Learned estimates of DFT results for known or invented materials (not first-principles results)

ML-r2SCAN and PBEsol+U run on Pb₃Ag₂Fe₂O₅Se₂ (I4/mmm, no. 139) finished: reflectivity below the band gap = 0.302
ML-DFT-HSE06 run on Cd₂LaCrO₆ (P2₁/c, no. 14) finished: reflectivity below the band gap = 0.163
ML-r2SCAN and HSE06 run on SrRuTeO₆ (P312, no. 149) finished: reflectivity below the band gap = 0.111
ML-DFT-r2SCAN run on SbP₄O₁₂ (P-1, no. 2) finished: reflectivity below the band gap = 0.0626
ML-r2SCAN+U and HSE06 run on Sr2ErWO6 (P21/c) finished: reflectivity below the band gap = 0.126
ML-DFT-HSE06 run on Co3InSiS2 (R-3m) finished: reflectivity below the band gap = 0.431
ML-DFT-r2SCAN run on RbCdZn₂(BO₃)₂F (P-31c, no. 163) finished: reflectivity below the band gap = 0.0652
ML-DFT-r2SCAN run on TiBi₃AsS₈ (C2, no. 5) finished: reflectivity below the band gap = 0.293
ML-r2SCAN+U and HSE06 run on Ba₂ErMoO₆ (P2₁/c, no. 14) finished: reflectivity below the band gap = 0.140
ML-DFT-HSE06 run on La₂V₂Zn₇WN₁₂ (P-1, no. 2) finished: reflectivity below the band gap = 0.193
ML-DFT-HSE06 run on MgMoO₄ (Cmcm, no. 63) finished: reflectivity below the band gap = 0.079
ML-DFT-HSE06 run on SrZnO2 (Pnma) finished: reflectivity below the band gap = 0.097
ML-DFT-HSE06 run on Li₄Mg₃(PO₄)₃Br (P-43n, no. 218) finished: reflectivity below the band gap = 0.0426
ML-DFT-HSE06 run on HfSnWSe₆ (P-1, no. 2) finished: reflectivity below the band gap = 0.288
ML-PBEsol+U run on Eu₂Mg₃B₃AtN₆ (P-1, no. 2) finished: reflectivity below the band gap = 0.135
ML-r2SCAN and r2SCAN+rVV10 run on MnC₂O₄ (C2/c, no. 15) finished: reflectivity below the band gap = 0.073
ML-r2SCAN and r2SCAN+rVV10 run on ordered Ba₁.₇₅Ca₀.₂₅SiTe₂S₂ (P4₂/m, no. 84) finished: reflectivity below the band gap = 0.168
ML-DFT-HSE06 run on BaCa₅O₆ (C2/m, no. 12) finished: reflectivity below the band gap = 0.090
ML-r2SCAN and r2SCAN+rVV10 run on Ca2ZnN2 (Cmc21) finished: reflectivity below the band gap = 0.178
ML-DFT-HSE06 run on Sr₂Ca₃TiFe₃BrO₁₁ (P1, no. 1) finished: reflectivity below the band gap = 0.123
ML-DFT-HSE06 run on Be₆AlN₅ (P6₃/mcm, no. 193) finished: reflectivity below the band gap = 0.126
ML-DFT-HSE06 run on Ti₇Mo(CO₃)₁₆ (P-1, no. 2) finished: reflectivity below the band gap = 0.089
ML-DFT-HSE06 run on HfTa(AsO₄)₃ (R3c, no. 161) finished: reflectivity below the band gap = 0.0677
ML-r2SCAN+U and HSE06 run on MgMo2O6 (Pmn21) finished: reflectivity below the band gap = 0.201